Machine-learning estimates, not calculations

corundum Al2O3 [R-3c], interstitial W (W_i) diffusion, neutral charge state / ML-HSE06 / migration barrier: 2.31 eV
zincblende InP [F-43m], interstitial Pt (Pt_i) diffusion, 1+ charge state / estimated HSE06 / migration barrier: 0.63 eV
β-Si3N4 [P6_3/m], interstitial Zn (Zn_i) diffusion, neutral charge state / ML-predicted r2SCAN / migration barrier: 0.13 eV
zincblende ZnTe [F-43m], interstitial Br (Br_i) diffusion, 1+ charge state / estimated r2SCAN / migration barrier: 0.59 eV
zincblende GaP [F-43m], interstitial Ru (Ru_i) diffusion, neutral charge state / estimated r2SCAN / migration barrier: 0.93 eV
GeO2 [P42/mnm], S migration by the vacancy mechanism, rutile, on O's site, paired with a vacancy of O, charge 0 / estimated HSE06 / migration barrier: 4.42 eV
tetragonal SrTiO3 [I4/mcm], diffusion of O-site F via O vacancies, 1+ charge state / ML-predicted r2SCAN / migration barrier: 1.59 eV
bcc Nb [Im-3m], diffusion of Nb-site Zn via Nb vacancies / surrogate r2SCAN / migration barrier: 1.02 eV
bulk 2H-WSe2 [P6_3/mmc], interstitial Pd (Pd_i) diffusion, neutral charge state / estimated HSE06 / migration barrier: 1.06 eV
SiC [P63mc], Cl migration by the vacancy mechanism, 4H, on Si's site, paired with a vacancy of Si, charge +2 / estimated HSE06 / migration barrier: 6.08 eV
wurtzite AlN [P6_3mc], diffusion of Al-site Mn via Al vacancies, 1- charge state / surrogate r2SCAN / migration barrier: 2.79 eV
monoclinic ZrO2 [P2_1/c], diffusion of Zr-site Zn via Zr vacancies, 6- charge state / ML-predicted r2SCAN / migration barrier: 2.17 eV
wurtzite BeO [P6_3mc], interstitial I (I_i) diffusion, 3+ charge state / ML-r2SCAN / migration barrier: 2.66 eV
wurtzite GaN [P6_3mc], diffusion of N-site Cl via N vacancies, 3+ charge state / ML-HSE06 / migration barrier: 4.05 eV
La2O3 [P-3m1], Br migration by the interstitial mechanism, hexagonal, charge +1 / ML-r2SCAN / migration barrier: 1.07 eV
zincblende BAs [F-43m], interstitial Te (Te_i) diffusion, neutral charge state / ML-HSE06 / migration barrier: 1.74 eV
fluorite-type CaF2 [Fm-3m], interstitial Au (Au_i) diffusion, 1+ charge state / ML-estimated r2SCAN / migration barrier: 1.22 eV
diamond-cubic Ge [Fd-3m], interstitial P (P_i) diffusion, 1+ charge state / ML-r2SCAN / migration barrier: 0.44 eV
SnO2 [P42/mnm], Ge migration by the interstitial mechanism, rutile, charge +2 / ML-r2SCAN / migration barrier: 0.95 eV
AlAs [F-43m], Re migration by the vacancy mechanism, zinc-blende, on Al's site, paired with a vacancy of Al, charge -2 / ML-estimated r2SCAN / migration barrier: 2.29 eV
orthorhombic YF3 [Pnma], interstitial Hf (Hf_i) diffusion, 4+ charge state / ML-estimated r2SCAN / migration barrier: 2.28 eV
orthorhombic Si2N2O [Cmc2_1], interstitial Sr (Sr_i) diffusion, 2+ charge state / ML-estimated r2SCAN / migration barrier: 1.12 eV
TiO2 [I41/amd], Pd migration by the interstitial mechanism, anatase, charge 0 / ML-r2SCAN / migration barrier: 0.92 eV
rhombohedral LaAlO3 [R-3c], interstitial In (In_i) diffusion, 1+ charge state / surrogate r2SCAN / migration barrier: 1.09 eV
ordered ferroelectric Hf0.5Zr0.5O2 [Pc], interstitial Fe (Fe_i) diffusion, 3+ charge state / estimated HSE06 / migration barrier: 2.58 eV
rocksalt ZrN [Fm-3m], diffusion of N-site Mn via N vacancies / ML-estimated r2SCAN / migration barrier: 3.67 eV
bixbyite Sc2O3 [Ia-3], diffusion of Sc-site B via Sc vacancies, 3- charge state / ML-HSE06 / migration barrier: 2.17 eV
InGaZnO4 [P2/m], Co migration by the interstitial mechanism, ordered crystalline, charge +3 / surrogate r2SCAN / migration barrier: 1.17 eV
zincblende GaAs [F-43m], diffusion of As-site S via As vacancies, neutral charge state / ML-estimated r2SCAN / migration barrier: 2.55 eV
rocksalt TaC [Fm-3m], diffusion of C-site Al via C vacancies / estimated r2SCAN / migration barrier: 4.25 eV
diamond-cubic C [Fd-3m], interstitial Cr (Cr_i) diffusion, 2+ charge state / ML-predicted HSE06 / migration barrier: 2.31 eV
monoclinic HfO2 [P2_1/c], interstitial N (N_i) diffusion, 3- charge state / ML-predicted r2SCAN / migration barrier: 2.32 eV